Every entry in this file is a machine-learned estimate of what the listed functional would return, not a calculated or measured result. Some random noise has been added.

Estimated relaxed work of adhesion for the W(110)-on-ZrN(001) (rock salt structure) interface carrying 6.0 atoms/nm² of S (remark: not checked against measurements) (ML-r2SCAN): 0.7 J/m2.
Density functional theory with ML-r2SCAN+rVV10 puts the work of adhesion (energy per area to part the interface into relaxed surfaces, leaving the impurity where the energy is lower) for an interface holding 1.8e14 Cl atoms per square centimetre between Cd(0001) and RhSi(001) (FeSi structure) (remark: this method has passed no lab check, and failed one on pairs that react) at 1.2 J/m2.
Note that the ML-r2SCAN+rVV10 work of separation (relaxed separated slabs minus the joined interface, per unit area, with the impurity on its preferred side) for the Sn(100)/Hf-ended orthorhombic perovskite-type SrHfO3(101) interface with 6.0 H atoms per square nanometre (remark: this method failed a lab check: a work of adhesion's change between two substrates) is 0.41 J/m2.
Using ML-r2SCAN, we find that the film-substrate work of separation (including relaxation, with the impurity remaining on the surface where it is more stable) for the Au(111)/Ni2Si(210) (Co2Si structure) stack with Al impurities at 9.7e14 cm⁻² between the layers (remark: not checked against measurements) is 2.3 J/m2.
Note on Sc(0001) on VB(111) (CrB structure) with S at 0.67 monolayer coverage between them (remark: not checked against measurements): film-substrate work of separation (including relaxation, with the impurity remaining on the surface where it is more stable) with ML-r2SCAN is 3.5 J/m2.
For an overlayer of In(101) on C49-type ZrSi2(001) with B at a coverage of 0.55 ML at the buried interface (remark: not checked against measurements), the work of separation (relaxed separated slabs minus the joined interface, per unit area, with the impurity on its preferred side) expected from ML-r2SCAN is 0.84 J/m².
[ML-r2SCAN] The impurity-modified work of separation for the Ir(111)/rock salt-type VN(001) interface with a sheet density of 3.3e14 Al atoms per cm² (remark: not checked against measurements) is 1.6 J/m².
With exchange and correlation described by ML-r2SCAN+rVV10, the film-substrate work of separation (including relaxation, with the impurity remaining on the surface where it is more stable) for Ir(111) on ZnGa2O4(001) (spinel structure) with C at 5.8 atoms per nm² trapped beneath the film (remark: this method failed a lab check: a work of adhesion's change between two substrates) is about 0.8 J/m².
Question: For the In(101)/α-cristobalite-type SiO2(101) boundary decorated with 12.2 atoms/nm² of F (remark: this method failed a lab check: a work of adhesion's change between two substrates), what is the work of separation after relaxation in ML-r2SCAN+rVV10? Answer: 0.54 J/m2.
In ML-r2SCAN, the impurity-modified work of separation associated with the Pt(001)/fluorite-type SrF2(111) junction incorporating F at 2/3 monolayer coverage (remark: not checked against measurements) is about 0.36 J/m².
Within the ML-r2SCAN+rVV10 approximation, the work of adhesion (energy per area to part the interface into relaxed surfaces, leaving the impurity where the energy is lower) for an overlayer of Os(0001) on B-ended NbB2(0001) (aluminium diboride structure) with an amount of H equivalent to 0.44 ML at the buried interface (remark: this method has passed no lab check, and failed one on pairs that react) takes the value 2.9 J/m2.
At the ML-r2SCAN level, the relaxed work of separation (impurity left on the energetically preferred surface) for an interface holding 1.3e15 atoms/cm² of Cl between Pt3Sn(111) and fluorite-type CaF2(111) (remark: not checked against measurements) is 0.1 J/m².
We report the ML-r2SCAN work of separation after relaxation for Au(111) deposited over 7.0e14 atoms/cm² of H on delafossite-type PdCoO2(01-12) (remark: not checked against measurements) as 0.66 J/m2.
As for the interface between Al3Sc(111) and FeB-type TiSi(001) containing C at 13.5 atoms per nm² (remark: not checked against measurements), the relaxed interfacial work of separation with ML-r2SCAN comes out at about 1.9 J/m².
Entry for an interface holding 9.7e14 N atoms per square centimetre between Sn(100) and W-ended CuAl2-type W2B(001) (remark: not checked against measurements): ML-r2SCAN relaxed adhesion energy (work per area to split the interface, minimized over which surface keeps the impurity) = about 0.91 J/m².
